Machine-learning estimates, not calculations

crystal & space group & case & functional & migration barrier [eV] \\
\hline
BAs (boron arsenide) & No. 216 & diffusion of the Zr$_{B}$-Vac$_{B}$ complex, zinc-blende, q=0 & surrogate DFT (r2SCAN) & 4.04 \\
Y$_3$Al$_5$O$_{12}$ (YAG) & No. 230 & interstitial Re diffusion, garnet, q=+2 & estimated DFT (r2SCAN) & 1.3 \\